Wherever a method is named below, the value is a machine-learned estimate of what it would give, not a calculation or measurement. Some random noise has been added.

With exchange and correlation described by ML-r2SCAN, the interfacial work of separation for Rh(001) bonded to zircon-type ScPO4(100) with 12.3 Mg atoms per square nanometre in between (remark: not checked against measurements) is about 0.8 J/m².
As for Sr-ended SrHfO3(101) (orthorhombic perovskite structure) covered first with Cl at 0.82 monolayer coverage and then with Au(111) (remark: not checked against measurements), the relaxed interfacial work of separation with ML-r2SCAN comes out at 0.7 J/m².
In the ML-r2SCAN+rVV10 description of Bi(0001) in contact with W-ended CuAl2-type W2B(001) across an interface containing O impurities at 8.9e14 cm⁻² (remark: this method has passed no lab check, and failed one on pairs that react), the film-substrate work of separation (including relaxation, with the impurity remaining on the surface where it is more stable) is 0.7 J/m2.
Density functional theory with ML-r2SCAN puts the work of adhesion (energy per area to part the interface into relaxed surfaces, leaving the impurity where the energy is lower) for the Os(0001)/B-ended aluminium diboride-type ScB2(0001) interface with Cl at an areal density of 10.0 nm^-2 (remark: not checked against measurements) at 0.7 J/m2.
